ML-r2SCAN+rVV10 gives amorphous Sb38Ta7Se55 (remark: a learned potential made the glass) a mass density of 5.46 g/cm3.
ML-DFT-r2SCAN predicts that LaHO (space group P4/nmm) has a G-modulus of 51 GPa.
ML-r2SCAN+rVV10 gives CuNiH26C22N10O12 (space group P-1) a G-modulus of 9.0 GPa.
ML-DFT-r2SCAN gives LaMgZr4Sb5Pt2 (space group P4/mmm) a bulk modulus B_0 of 98 GPa.
ML-DD-RSH-CAM predicts that a terbium dopant on a strontium site (Tb_Sr) in SrMg3TiN4 (space group I41/a) (remark: further charges may be stable; 4f levels left out) has a charge-state transition level (0/1−) referenced to the VBM of 3.85 eV.
ML-r2SCAN with HSE06 band edges predicts that Mn on Li's site in Li2Mg2(SO4)3 (space group Pbcn) (in the growth that favours it most) (remark: further charges may be stable) has a formation energy (E_F = E_g/2) of 1.30 eV.
ML-r2SCAN with HSE06 band edges predicts that a cadmium dopant on a scandium site (Cd_Sc) in Sc2O3 (space group C2/m) (in the growth that favours it most) (remark: further charges may be stable) has a formation energy (E_F = E_g/2) of 0.37 eV.
ML-DFT-HSE06 gives the (110) surface of AgScSe2 (space group P212121) (from the bulk band edges) an E_vac − E_VBM of 5.92 eV.
ML-DFT-r2SCAN gives MoY3Ge2(110) (space group I4mm) a work function Φ of 3.23 eV.
ML-r2SCAN+rVV10 gives In3Ga10CoS18 (space group P-1) a formation energy of -0.74 eV atom⁻¹.
ML-DFT-r2SCAN gives V3Au/HfO2 (remark: a learned potential made the glass; this method failed a lab check) an effective work function (EWF) of 3.92 eV.
ML-r2SCAN+rVV10 with HSE06 band edges gives Im-3m K(110) on F-43m ZnTe(110) (remark: this method failed a lab check) a φ_Bn of 0.69 eV.
ML-r2SCAN+rVV10 predicts that K2Li2ThTe4 (space group C2/m) has a G-modulus of 13.9 GPa.
ML-r2SCAN with hybrid band edges predicts that the GaN–Zr0.9Mg0.1O1.9 interface (remark: a learned potential made the glass; this method failed a lab check) has an electron tunneling barrier of 1.38 eV.
an ML model of a dielectric-dependent hybrid + SOC gives the KxNa1−xNbO3 (x = 0.5)–BaxCa1−xTiO3 (x = 0.5) heterointerface on SrTiO3(001) (remark: this method failed a lab check) a CBM of Ba0.5Ca0.5TiO3 relative to K0.5Na0.5NbO3 of 0.53 eV.
ML-r2SCAN+U predicts that LiVCr3GaO8 (space group C2) has a bulk modulus B_0 of 179 GPa.